# Approximate values from a learned model (not simulated directly)

Q: What does ML-hybrid DFT (HSE06) give for a substitutional F impurity at the O site in Ba1 O4 W1 (#88) (remark: further charges may be stable)?
A: The (-1/0) level relative to the valence band maximum is 5.4 eV.

Task: estimate the ML-hybrid DFT (HSE06) result for S vacancy in CuZn2GaS4 (I-42m) (remark: further charges may be stable).
Answer: (-1/0) level relative to the valence band maximum 2.2 eV

Q: What does ML-r2SCAN with HSE06 band edges give for N on O's site in AgBi3O2(PO4)2 (P1) (remark: further charges may be stable)?
A: The (-1/0) level relative to the valence band maximum is 1.1 eV.

Q: What does ML-r2SCAN with HSE06 band edges give for a substitutional Si impurity at the Ga site in Ag1 Cd2 Ga1 S4 (#121) (remark: further charges may be stable)?
A: The (-1/0) level relative to the valence band maximum is 2.4 eV.

Task: estimate the ML-r2SCAN with HSE06 band edges result for a substitutional Al impurity at the Sn site in As4 Be2 Si1 Sn1 (#82) (remark: further charges may be stable).
Answer: (-1/0) level relative to the valence band maximum 0.0 eV

Q: What does ML-hybrid DFT (HSE06) give for a substitutional O impurity at the P site in La1 P3 Si1 (#14) (remark: further charges may be stable)?
A: The (-1/0) level relative to the valence band maximum is 1.2 eV.

Task: estimate the ML-r2SCAN with HSE06 band edges result for a substitutional As impurity at the Se site in Ag1 Se2 Y1 (#19) (remark: further charges may be stable).
Answer: (-1/0) level relative to the valence band maximum 0.4 eV

Task: estimate the ML-r2SCAN with HSE06 band edges result for a substitutional N impurity at the S site in Ca1 S1 (#225) (remark: further charges may be stable).
Answer: (-1/0) level relative to the valence band maximum 1.4 eV

Task: estimate the ML-r2SCAN with HSE06 band edges result for In on V's site in YVO4 (Cmcm) (remark: further charges may be stable).
Answer: (-1/0) level relative to the valence band maximum 2.2 eV

Task: estimate the ML-DD-RSH-CAM result for a substitutional O impurity at the P site in Fe1 P14 Ru7 Se2 (#14) (remark: further charges may be stable).
Answer: (-1/0) level relative to the valence band maximum 0.8 eV

Task: estimate the ML-hybrid DFT (HSE06) result for Ni on Ag's site in AgCuZn2Au2Si2Te8 (P1) (remark: further charges may be stable).
Answer: (-1/0) level relative to the valence band maximum 1.0 eV

Q: What does ML-hybrid DFT (HSE06) give for a substitutional S impurity at the Se site in Se2 Si1 (#72) (remark: further charges may be stable)?
A: The (-1/0) level relative to the valence band maximum is 2.9 eV.

Task: estimate the ML-hybrid DFT (HSE06) result for a substitutional O impurity at the Te site in Al2 Cd1 Te4 (#82) (remark: further charges may be stable).
Answer: (-1/0) level relative to the valence band maximum 2.0 eV

Task: estimate the ML-r2SCAN with HSE06 band edges result for the H interstitial in Ca2 Cu1 P3 Zn2 (#194) (remark: further charges may be stable).
Answer: (-1/0) level relative to the valence band maximum 0.0 eV

Q: What does ML-r2SCAN with HSE06 band edges give for a substitutional Li impurity at the Ca site in Al22 Ca3 N24 (#164) (remark: further charges may be stable)?
A: The (-1/0) level relative to the valence band maximum is 0.8 eV.

Task: estimate the ML-hybrid DFT (HSE06) result for Cl on O's site in La2(SeO3)3 (Pnma) (remark: further charges may be stable).
Answer: (-1/0) level relative to the valence band maximum 2.7 eV

Q: What does ML-r2SCAN+rVV10 with HSE06 band edges give for a Tm-on-S antisite defect in S5 Sn1 Tm2 (#44) (remark: further charges may be stable; 4f levels left out)?
A: The (-1/0) level relative to the valence band maximum is 2.1 eV.

Task: estimate the ML-r2SCAN+rVV10 with HSE06 band edges result for a Cu-site vacancy in Cu2 In1 Sb1 Se2 Te2 (#5) (remark: further charges may be stable).
Answer: (-1/0) level relative to the valence band maximum 0.0 eV

Q: What does ML-DD-RSH-CAM give for Te vacancy in MgBeTe2 (I-42d) (remark: further charges may be stable)?
A: The (-1/0) level relative to the valence band maximum is 2.7 eV.

Q: What does ML-hybrid DFT (HSE06) give for As on Si's site in CdSiAs2 (I-42d) (remark: further charges may be stable)?
A: The (-1/0) level relative to the valence band maximum is 1.4 eV.

Q: What does ML-r2SCAN+rVV10 with HSE06 band edges give for a substitutional Ta impurity at the W site in Se2 W1 (#194) (remark: further charges may be stable)?
A: The (-1/0) level relative to the valence band maximum is 0.1 eV.

Q: What does ML-hybrid DFT (HSE06) give for a substitutional Mn impurity at the Sn site in Cu2 Ge1 S4 Sn1 (#31) (remark: further charges may be stable)?
A: The (-1/0) level relative to the valence band maximum is 1.1 eV.

Task: estimate the ML-r2SCAN+rVV10 with HSE06 band edges result for F on S's site in AlPS4 (P-42c) (remark: further charges may be stable).
Answer: (-1/0) level relative to the valence band maximum 1.9 eV

Task: estimate the ML-hybrid DFT (HSE06) result for a substitutional Al impurity at the H site in C20H14BN (#4) (remark: further charges may be stable).
Answer: (-1/0) level relative to the valence band maximum 2.6 eV

Q: What does ML-DD-RSH-CAM give for C on Sb's site in Sb2Te3 (R-3m) (remark: further charges may be stable)?
A: The (-1/0) level relative to the valence band maximum is 0.0 eV.

Task: estimate the ML-r2SCAN with HSE06 band edges result for O on F's site in CsBC3BrF9 (P213) (remark: further charges may be stable).
Answer: (-1/0) level relative to the valence band maximum 3.3 eV

Q: What does ML-r2SCAN+rVV10 with HSE06 band edges give for a native F interstitial in F2 I2 Tc1 (#71) (remark: further charges may be stable)?
A: The (-1/0) level relative to the valence band maximum is 0.9 eV.

Task: estimate the ML-r2SCAN+rVV10 with HSE06 band edges result for a substitutional Te impurity at the I site in I1 Nb1 Se4 (#2) (remark: further charges may be stable).
Answer: (-1/0) level relative to the valence band maximum 0.7 eV

Task: estimate the ML-hybrid DFT (HSE06) result for a native Bi interstitial in Bi2 Ca1 O4 (#1) (remark: further charges may be stable).
Answer: (-1/0) level relative to the valence band maximum 2.6 eV

Task: estimate the ML-DD-RSH-CAM result for a native In interstitial in In2 O4 Sr1 (#14) (remark: further charges may be stable).
Answer: (-1/0) level relative to the valence band maximum 4.4 eV

Task: estimate the ML-DD-RSH-CAM result for a S-site vacancy in C9H18N2O3S (#4) (remark: further charges may be stable).
Answer: (-1/0) level relative to the valence band maximum 6.4 eV

Q: What does ML-r2SCAN with HSE06 band edges give for a Zr-site vacancy in O8 Ti1 Zr3 (#121) (remark: further charges may be stable)?
A: The (-1/0) level relative to the valence band maximum is 1.7 eV.